Rough figures, taken from calculations and perturbed at random

{"compound": "diamond-cubic Ge", "space_group": "Fd-3m", "system": "As substituting for Ge paired with Sb at a Ge site", "method": "approximate HSE06", "binding energy, neutral complex from neutral partners [eV]": -0.43}